Estimates, from a fitted model

Columns: ML-estimated thermal conductivity [W/(m K)]; ML-estimated Debye temperature [kelvin]
Ga₁₀Pb₆O₂₁ 2.63, 288
Rb₃Bi₂Cl₃F₆ 0.56, 190
As2O0.01S2.99 1.81, 200
Rb₃NbO₄ [I-42m, No. 121] 1.24, 200
Li0.0675Cu0.3825Ag0.5InTe2 1.23, 171
GdCuSeO 2.04, 266
La3TiN5 3.06, 400
BeEuSb₂ 6.5, 221
Al₃Sc₀.₇₉Hf₀.₂₁ 33.7, 524
Mg₃Y₂C₃O₁₂ 4.22, 572
Cs₇Y₂F₁₃ 0.93, 193
Mn3Ge2As6 3.28, 291
CsCrS₂ 1.57, 249
Se₀.₆O₀.₄ 2.46, 175
AlCr4F8 2.14, 383
Si₃Se₄ 2.31, 194